Estimates for ideal, clean interfaces

According to estimated r2SCAN+rVV10, the rock salt-type ZrN (110)/Zn (0001) interface (remark: this method has passed no lab check, and failed one on pairs that react) has a work of separation of 2.2 J/m². At the estimated r2SCAN+rVV10 level, Y2C (0001) on a Sr2NBr (10-14) substrate (remark: this method failed a lab check: work of separation) shows a work of separation of 0.5 J/m².